Fm-3m Pt(100) on I-42d CuGaS2(110) by ML-r2SCAN+rVV10 (remark: this method failed a lab check) => work of separation 2.21 J/m²
P-4m2 AlInP2(100) [zincblende (110)] on Fd-3m ZnAl2O4(110) by ML-r2SCAN+rVV10 (remark: this method failed a lab check) => work of separation 1.72 J/m²
film of ThTe(100) on ZnSnP₂(100) by ML-r2SCAN+rVV10 (remark: this method failed a lab check) => work of separation 2.91 J/m²
film of NdBO₃(011) on trigonal Si₃N₄(101̄0) by ML-r2SCAN+rVV10 (remark: this method failed a lab check) => work of separation 2.46 J/m²